Machine-learning estimates, not calculations

We ran estimated r2SCAN+rVV10 on cubic BP(100)/cubic ScPdSb(100) and found that its work of separation W$_{sep}$ is 2.47 J/m2.
When body-centered cubic V(111)/ReO3-type ScF$_3$(110) is calculated with estimated r2SCAN+rVV10 (remark: this method failed a lab check: work of separation), the work of separation W$_{sep}$ is 1.29 J/m2.
We ran estimated r2SCAN+rVV10 on wurtzite CuI(11$\bar{2}$0)/trigonal CaZn$_2$As$_2$(0001) and found that its work of separation W$_{sep}$ is 0.4 J/m2.
We ran estimated r2SCAN+rVV10 on face-centered cubic Au(111)/cubic BaSnO$_3$(110) (remark: this method failed a lab check: work of separation) and found that its work of separation W$_{sep}$ is 1.02 J/m2.
We ran estimated r2SCAN+rVV10 on hexagonal Tc(10$\bar{1}$0)/rhombohedral ZnSnF$_6$(11$\bar{2}$0) (remark: this method failed a lab check: work of separation) and found that its work of separation W$_{sep}$ is 1.14 J/m2.
We ran estimated r2SCAN+rVV10 on P-3m1 TiSe2(0001) on Pa-3 SrN2O6(111) (remark: this method failed a lab check: work of separation) and found that its work of separation W$_{sep}$ is 0.16 J/m2.
We ran estimated r2SCAN+rVV10 on cubic CoAl(110)/body-centered cubic Nb(110) and found that its work of separation W$_{sep}$ is 4.48 J/m2.
When pyrochlore Bi$_2$Ru$_2$O$_7$(111)/rhombohedral Bi$_2$Te$_2$Se(0001) is calculated with estimated r2SCAN+rVV10 (remark: this method failed a lab check: work of separation), the work of separation W$_{sep}$ is 0.54 J/m2.
When tetragonal TiAl$_3$(112)/hexagonal YCu$_5$(10$\bar{1}$0) is calculated with estimated r2SCAN+rVV10, the work of separation W$_{sep}$ is 2.73 J/m2.
When cubic YSe(100)/trigonal CaMg$_2$Bi$_2$(0001) is calculated with estimated r2SCAN+rVV10 (remark: this method failed a lab check: work of separation), the work of separation W$_{sep}$ is 0.74 J/m2.
We ran estimated r2SCAN+rVV10 on hexagonal Ti$_2$GaC(0001)/NaCl-type GdSb(100) and found that its work of separation W$_{sep}$ is 2.99 J/m2.
When MAX-phase Zr$_2$InN(0001)/cubic LaTe(100) is calculated with estimated r2SCAN+rVV10, the work of separation W$_{sep}$ is 1.68 J/m2.
When P63/mmc Pt2Si3(10-10) on Pmn21 TaIrTe4(001) is calculated with estimated r2SCAN+rVV10, the work of separation W$_{sep}$ is 0.65 J/m2.
We ran estimated r2SCAN+rVV10 on B2 HoHg(110)/orthorhombic Sr$_2$PdO$_3$(001) (remark: this method failed a lab check: work of separation) and found that its work of separation W$_{sep}$ is 1.68 J/m2.
We ran estimated r2SCAN+rVV10 on tetragonal InGaAs$_2$(100) [zincblende (110)]/cubic CdS(110) and found that its work of separation W$_{sep}$ is 1.3 J/m2.
When R-3c LaCuO3(01-12) on Pm-3m ZrRu(110) is calculated with estimated r2SCAN+rVV10, the work of separation W$_{sep}$ is 6.37 J/m2.